* MgO [Fm-3m], interstitial Au: ML-r²SCAN, against HSE06's band edges defect's deepest level, from the nearer band edge 1.60 eV